{"formula": "(010)-oriented monoclinic strontium zinc tungstate surface", "case": "from the bulk band edges", "xc": "ML-r²SCAN", "IP [eV]": 6.70}